# Output of a DFT surrogate for real and hypothetical materials

With ML-r²SCAN, we obtain for Cu4 Dy1 Pd1 (F-43m) a bulk modulus (K) of 137 GPa.
Calculations on Ir1 Mo2 Nb3 (Cmmm) with ML-r²SCAN yield an interband ε2 at 3 eV of 20.8.